# Machine-learning estimates for known or invented materials (not first-principles results)

monolayer WS₂ contacted by Ag(111) was studied in ML-r2SCAN+rVV10 with HSE06 band edges (remark: this method failed a lab check), where its Schottky barrier to the conduction band equals 0.42 eV.
the PdAl–amorphous SiO₂ interface was studied in ML-DFT-r2SCAN (remark: a learned potential made the glass; this method failed a lab check), where its effective work function of the metal on the dielectric equals 4.20 eV.
Within an ML model of a learned potential, a-Te₀.₄₃S₀.₃₈Ge₀.₁₉ is found to have a density ρ of 4.15 g cm⁻³.
Au₄Zn₅Rh [C2/m] was studied in ML-DFT-r2SCAN, where its ω_p equals 6.36 eV.
Within ML-r2SCAN with HSE06 band edges, a tungsten-for-niobium substitution (W_Nb) in K₃NbS₄ [P4̄3m] (remark: further charges may be stable) is found to have a (0/1-) charge transition level above the VBM of 3.51 eV.
amorphous Si35Ta31La20Ti14 oxide was studied in ML-DFT-r2SCAN (remark: a learned potential made the glass), where its form. energy equals -3.12 eV/atom.
Sc₄Mg₃Si₂ [P2/m] was studied in ML-DFT-r2SCAN, where its modulus of elasticity in shear equals 36.5 GPa.
TaB₂ deposited on CdSe(101̄0) was studied in ML-DFT-r2SCAN, where its areal energy density of the interface equals 0.97 J/m^2.
Ag₂S [Cmcm] was studied in ML-r2SCANh (remark: without LO-TO splitting), where its highest-frequency Γ mode without LO–TO splitting equals 298 1/cm.
Within ML-r2SCAN+rVV10 with HSE06 band edges, monolayer ZrS₂ contacted by Re(0001) (remark: this method failed a lab check) is found to have a Schottky barrier to the conduction band of 0.44 eV.
The (110) face of TlSc₄SnO₂Co₂ [P4/mmm] was studied in ML-RPBE, where its energy of adsorption of H₂O (GGA-RPBE) equals -0.67 eV.
Within ML-DFT-r2SCAN, the (112̄) face of La₆N₅S [C2/m] is found to have a work function of 1.73 eV.
The (101̄0) face of MgMo₂O₇ [R3̄] was studied in ML-DFT-r2SCAN, where its ionization energy equals 8.89 eV.
Within ML-r2SCAN+rVV10, a-Al₀.₇₆Y₀.₁₉Zr₀.₀₅O₁.₅₃ (remark: a learned potential made the glass) is found to have an energy of formation from the elements of -3.38 eV/atom.
Within ML-DFT-r2SCAN, Ti with La in solid solution (600 K) is found to have a Gibbs free energy of grain boundary segregation of -0.44 eV.
Within ML-r2SCAN+rVV10, NaTlAc₂Te₄ [P2/m] (at a temperature of 300 K) is found to have a lattice contribution to thermal conductivity in the isotopically pure limit of 0.94 W/(m K).